In0.8125Al0.1875P0.8125Sb0.1875/In0.0625Al0.625Ga0.3125As on InP(001) by ML-HSE06 with spin–orbit coupling (remark: this method failed a lab check) → valence band offset (In<sub>0.8125</sub>Al<sub>0.1875</sub>P<sub>0.8125</sub>Sb<sub>0.1875</sub> relative to In<sub>0.0625</sub>Al<sub>0.625</sub>Ga<sub>0.3125</sub>As) 0.06 eV
calcium magnesium cobalt oxide (Ca<sub>3</sub>Mg<sub>3</sub>Co<sub>2</sub>O<sub>8</sub>) (space group P-31m, no. 162) by ML-HSE06 → optical permittivity ε<sub>opt</sub> 3.64
Ca<sub>3</sub>SiAs<sub>4</sub>(100) (space group Pnma, no. 62) by ML-r2SCAN → E<sub>surf</sub> 0.59 J m⁻²
indium titanium oxide (In<sub>2</sub>Ti<sub>2</sub>O<sub>7</sub>) (space group C2/m, no. 12), interstitial H atom by ML-DD-RSH-CAM (remark: further charges may be stable) → (+1/0) defect level above the top of the valence band 4.86 eV
BaNb2Si4O14 (space group P1) by ML-HSE06 → estimated E<sub>gap</sub> 5.12 eV
CaCu2Ga2 (space group I4/mmm) by ML-r2SCAN → E<sub>f</sub> -0.33 eV per atom
Rb7Nb2TlTe6Se7 (space group C2/c) by ML-r2SCAN → ε<sub>∞</sub> (r2SCAN) 5.54
BiYTeO6 (space group P-31c) by ML-r2SCAN → optical permittivity ε<sub>opt</sub> 4.61
Zr(0001) in contact with GeO<sub>2</sub>(110) (rutile structure) by ML-r²SCAN+rVV10 with HSE06 band edges → E<sub>c</sub> − E<sub>F</sub> at the interface 0.39 eV
CaZr3N4 (space group Pm-3m) by ML-r2SCAN → G-modulus 168 GPa
PdCu3H (space group P3m1) by ML-r2SCAN → estimated E<sub>gap</sub> 0.00 eV
RhAs on GaN(0001) by ML-r²SCAN with HSE06 band edges (remark: this method failed a lab check) → E<sub>c</sub> − E<sub>F</sub> at the interface 0.92 eV